Estimated by a model fitted to DFT

Formula	Method	Remark	Result
hexagonal Tm(0001)/tetragonal TbVO4(100)	ML-estimated r2SCAN+rVV10	this method failed a lab check: work of separation	work of separation per unit area 2.87 J/m^2
orthorhombic ZrSi2(021)/orthorhombic La3TaO7(001)	ML-estimated r2SCAN+rVV10	this method failed a lab check: work of separation	work of separation per unit area 1.06 J/m^2
cubic NbN(100)/cubic LiGa(111)	ML-estimated r2SCAN+rVV10	-	work of separation per unit area 1.3 J/m^2
I-43d Y2C3(110) on P4/nmm LaSF(001)	ML-estimated r2SCAN+rVV10	this method failed a lab check: work of separation	work of separation per unit area 1.43 J/m^2
Pnma Ni3B(010) on Pnma Sr2Sn(001)	ML-estimated r2SCAN+rVV10	this method failed a lab check: work of separation	work of separation per unit area 2.34 J/m^2
cubic TiCoSb(110)/cubic BeSe(110)	ML-estimated r2SCAN+rVV10	-	work of separation per unit area 0.95 J/m^2
hexagonal Mg(0001)/hexagonal NbSi2(0001)	ML-estimated r2SCAN+rVV10	-	work of separation per unit area 2.04 J/m^2
La(001) on MgB-ended MgB2(10−14) (aluminium diboride structure)	ML-estimated r2SCAN+rVV10	this method has passed no lab check, and failed one on pairs that react	interface separation energy 2.39 J/m^2
cubic TiW(111) [bcc (111)]/hexagonal Ni3N(0001)	ML-estimated r2SCAN+rVV10	-	work of separation per unit area 5.77 J/m^2
hexagonal Hf(0001)/monoclinic TaAs2(10-1)	ML-estimated r2SCAN+rVV10	-	work of separation per unit area 3.14 J/m^2
P4/mmm PdHg(101) on F-43m InSb(110)	ML-estimated r2SCAN+rVV10	this method failed a lab check: work of separation	work of separation per unit area 1.15 J/m^2
Cmcm SrSn(010) on P42/mnm TaO2(100)	ML-estimated r2SCAN+rVV10	-	work of separation per unit area 1.18 J/m^2